Q: What does ML-r²SCAN+rVV10 give for Ba2P2N6 (R-3)?
A: The hole effective mass along c is 1.63 m_0.

Task: estimate the ML-r2SCAN meta-GGA result for Ag1 Cu1 Mg1 S4 Si1 (#7).
Answer: cohesive energy 3.94 eV/atom